Estimated by a model fitted to DFT

{"compound": "TaRu(110) on a Nb₃Si₂(100) substrate", "method": "estimated r²SCAN+rVV10", "work of separation [J/m²]": 4.6}
{"compound": "film of Ce(111) on Nb₂O₅(110)", "method": "estimated r²SCAN+rVV10", "remark": "this method failed a lab check: a work of adhesion's change between two substrates", "work of separation [J/m²]": 2.7}